Machine-learning estimates for real and hypothetical materials (not simulated directly):

Crystal & Symmetry & Method & Rms Fermi velocity [×10⁵ m/s] \\
\hline
tetragonal LaIr2Ge & No. 141 & ML-r²SCAN & 3.0 \\
tetragonal BaCu4Sb2 & No. 136 & ML-r²SCAN & 5.4 \\
rhombohedral Mg4Pt2Sn & No. 166 & ML-r²SCAN & 7.7 \\
cubic ordered Zr0.5Ti0.25Hf0.25 & No. 225 & ML-r²SCAN & 4.0 \\
orthorhombic CaFe2C2 & No. 70 & ML-r²SCAN & 2.6 \\
monoclinic La11Cu4Ge6 & No. 12 & ML-r²SCAN & 1.8 \\
hexagonal Sn6CoAs2 & No. 189 & ML-r²SCAN & 6.4 \\
rhombohedral Sc3TiV2As6 & No. 166 & ML-r²SCAN & 2.9 \\
hexagonal Zr3Cu4Zn2 & No. 189 & ML-r²SCAN & 3.1 \\
hexagonal SrGa6Zn4 & No. 187 & ML-r²SCAN & 8 \\
monoclinic Sr2AgGe & No. 11 & ML-r²SCAN & 3.0 \\
trigonal CuNiTe2 & No. 156 & ML-r2SCAN+rVV10 & 5.4 \\
Rh2ZrBi & P63/mmc & ML-r²SCAN & 4.4 \\
Sc4Pd2Cu & R-3m & ML-r²SCAN & 3.5 \\
orthorhombic AgAu6Cu & No. 38 & ML-r²SCAN & 12 \\
monoclinic MgAg3Sn & No. 11 & ML-r²SCAN & 9 \\